compound  space group  system  method  remark  result
Ag₃PdSi₄  P2₁/m, No. 11  Ag–Pd exchange defect, charge: 0  ML-r2SCAN meta-GGA  -  defect formation energy E_form of a closely spaced antisite pair 0.03 eV
CsBO₂ (cesium metaborate)  R3̄c, No. 167  -  ML-r2SCAN meta-GGA  -  clamped-ion dielectric permittivity ε(∞) 2.49
InAlTe₃  R3m, No. 160  -  ML-r2SCAN+rVV10  -  elastic shear modulus 15.9 GPa
BaAl₄S₇  Pmn2₁, No. 31  Be on the Al site  ML-r2SCAN with HSE06 band edges  further charges may be stable  (0/−1) CTL above the VBM 1.04 eV